Neural-network predictions:

Crystal; Theory; Remark; Work of separation [J/m²]
Fm-3m BaS(100) on Pmn21 Cu2ZnSiS4(010); ML-r2SCAN+rVV10; this method failed a lab check; 0.5